Neural-network predictions for known or invented materials (not calculations)

ML-r²SCAN run on TiNiB2 [I41/amd], (116) surface finished: work function = 4.56 eV
ML-r²SCAN run on (101̄1) KRb₈AuO surface [No. 164] finished: work function = 1.98 eV
ML-r2SCAN+rVV10 run on (0 0 1) KBaRh₃PtBi₄ surface [No. 2] finished: work function = 2.46 eV
ML-r²SCAN run on (2 0 1) Cr₃B₂ surface [No. 127] finished: work function = 4.86 eV